Estimates, from a fitted model

Columns: ML-estimated band gap energy [electron-volts]; ML-estimated polycrystalline Young's modulus [GPa]
Cu₆NClO₅, 1.91 68
BaSmPO (R3̄m, No. 166), 1.56 97
Mo0.4W0.6S0.62Se1.38, 1.68 90
RhYO₃, 1.83 216
Rb2SbBr5O20, 3.90 27.9
Ca₃Ho₂Sb₄S₁₆ (Pbcn, No. 60), 1.76 53
La₆K₃ClO₁₀ (R3m, No. 160), 4.84 87
Ag₁₁V₄LiO₁₆, 2.09 40.6
SnSrSiO₅, 5.11 140
Ga₁.₇Cu₀.₄S₂.₆, 2.56 76
CoBiGe₃O₉, 2.85 102
Zn₃Sm₂P₄S₁₆ (Pbcn, No. 60), 2.84 46.5
GaSeCl₇, 3.28 13.5
Cs₀.₉₆K₀.₀₄PbIBr₂, 2.18 18.6
BaO0.93Se0.07, 3.72 86
Mg12Sn17(Pr4S29)2, 1.41 72